Surrogate-model predictions

{"compound": "rock-salt HoN(100)/tetragonal PtS(101) interface", "method": "surrogate r²SCAN+rVV10", "work of separation W_sep [J/m²]": 1.81}
{"compound": "orthorhombic Nb₃B₄(001)/tetragonal CaO₂(001) interface", "method": "surrogate r²SCAN+rVV10", "remark": "this method failed a lab check: work of separation", "work of separation W_sep [J/m²]": 6.65}
{"compound": "hexagonal MoN(101̄0)/orthorhombic CrB(010) interface", "method": "surrogate r²SCAN+rVV10", "work of separation W_sep [J/m²]": 5.23}
{"compound": "pyrite-type PdAs₂(111)/rhombohedral RbYS₂(0001) interface", "method": "surrogate r²SCAN+rVV10", "remark": "this method failed a lab check: work of separation", "work of separation W_sep [J/m²]": 0.33}
{"compound": "fcc Rh(100)/cubic Laves phase PrPt₂(110) interface", "method": "surrogate r²SCAN+rVV10", "work of separation W_sep [J/m²]": 4.21}
{"compound": "Fm-3m Cu(110) on Fm-3m Au(100)", "method": "surrogate r²SCAN+rVV10", "work of separation W_sep [J/m²]": 2.89}
{"compound": "La(001)/MoB₂(101̄4)", "method": "surrogate r²SCAN+rVV10", "remark": "this method has passed no lab check, and failed one on pairs that react", "work of separation W_sep [J/m²]": 2.79}
{"compound": "orthorhombic Pd₃Te₂(110)/hexagonal Ti(0001) interface", "method": "surrogate r²SCAN+rVV10", "work of separation W_sep [J/m²]": 4.01}
{"compound": "trigonal SiO₂(101̄0)/trigonal GeO₂(101̄0) interface", "method": "surrogate r²SCAN+rVV10", "work of separation W_sep [J/m²]": 4.46}
{"compound": "rhombohedral PtTe(0001)/monoclinic ZnSiO₃(110) interface", "method": "surrogate r²SCAN+rVV10", "remark": "this method failed a lab check: work of separation", "work of separation W_sep [J/m²]": 0.38}
{"compound": "α-Pt₂Si(112)/tetragonal Zr₃Si(110) interface", "method": "surrogate r²SCAN+rVV10", "work of separation W_sep [J/m²]": 4.2}
{"compound": "orthorhombic AuSn₄(001)/trigonal BaZnO₂(101̄0) interface", "method": "surrogate r²SCAN+rVV10", "remark": "this method failed a lab check: work of separation", "work of separation W_sep [J/m²]": 0.95}
{"compound": "orthorhombic Zr₃AlN(021)/hexagonal HfB₂(101̄1) interface", "method": "surrogate r²SCAN+rVV10", "work of separation W_sep [J/m²]": 4.03}
{"compound": "P63mc AlN(10-10) on I41/amd YPO4(110)", "method": "surrogate r²SCAN+rVV10", "work of separation W_sep [J/m²]": 1.11}
{"compound": "F-43m YPtSb(100) on P-4m2 CdZnTe2(100) [zincblende (110)]", "method": "surrogate r²SCAN+rVV10", "work of separation W_sep [J/m²]": 0.82}
{"compound": "tetragonal Mo₅Si₃(110)/cubic ZrC(100) interface", "method": "surrogate r²SCAN+rVV10", "work of separation W_sep [J/m²]": 3.46}